# Output of a DFT surrogate for possibly hypothetical materials

| Crystal | Symmetry | Method | Remark | Result |
|---|---|---|---|---|
| orthorhombic Rb4Sc3Ag3Sn3As2S17 | Fdd2, no. 43 | ML-r2SCAN | - | shear modulus G 15.0 GPa |
| a-Sc20.8Al17.8Y3.8O45.5N12.1 | - | ML-r2SCAN with HSE06's shift | a learned potential made the glass; this method failed a lab check | predicted Tauc gap 4.27 eV |